Values estimated by a neural network for materials that may not exist

compound, space group, system, theory, polycrystalline lattice thermal conductivity (100 nm grain size) [W m⁻¹ K⁻¹]
Mg₇Hg₃Te₉Se, P1̄, 300 K, ML-r2SCAN+rVV10, 0.57